Surrogate-model predictions

| Compound | Symmetry | Case | Method | Result |
|---|---|---|---|---|
| hexagonal gallium nitride | - | nitrogen-beryllium pair (N$_\text{i}$–Be$_\text{i}$) | surrogate DFT-HSE06 | binding energy (positive if they attract) (between neutral defects) 3.25 eV |
| α-alumina | R-3c, #167 | tantalum-gallium pair (Ta$_\text{Al}$–Ga$_\text{Al}$) | ML-predicted DFT-HSE06 | binding energy (positive if they attract) (Ga_Al(0) + Ta_Al(+1) → Ga_Al–Ta_Al(+1)) 0.09 eV |
| monoclinic zirconia | P2$_1$/c, #14 | vacancy-silver pair (V$_\text{Zr}$–Ag$_\text{Zr}$) | surrogate DFT-HSE06 | binding energy (positive if they attract) (Fermi level at mid-gap) -1.18 eV |
| zinc-blende GaAs | F-43m | Te on As's site next to interstitial N | ML-DFT-HSE06 | binding energy (positive if they attract) (Te_As(+1) + N_i(-1) → Te_As–N_i(0)) 0.57 eV |